Formula  Space group  Theory  Remark  Result
Sc(HCO<sub>2</sub>)<sub>3</sub>  P2/c  ML-r2SCAN+rVV10  -  shear modulus 15.6 GPa
a-SiO<sub>2</sub>/a-HfO<sub>2</sub> (oxide layer: 75% Al + 25% Na)  -  ML-DFT (r2SCAN)  a learned potential made the glass; this method failed a lab check; the HfO2 is largely crystalline  threshold voltage shift -0.460 V
NaEuVO<sub>4</sub>  Pnnm  ML-DFT (PBEsol)  -  formation energy per atom -2.63 eV/atom
YCuMgSe<sub>3</sub>  P2<sub>1</sub>/m  ML-r2SCANh  -  low-frequency dielectric constant 15.6